Estimated by a model fitted to DFT

compound  functional  remark  work of separation per unit area [J/m^2]
Ba2SnO4(001) covered by MgAl2O4(100)  ML-estimated r²SCAN+rVV10  -  1.38
RbErO2(0001) covered by W2C(101)  ML-estimated r²SCAN+rVV10  this method failed a lab check: work of separation  0.56
ScB2(0001) covered by LaZn(110)  ML-estimated r²SCAN+rVV10  -  4.04
Nb3Ge(111) covered by Re(10-10)  ML-estimated r²SCAN+rVV10  -  4.57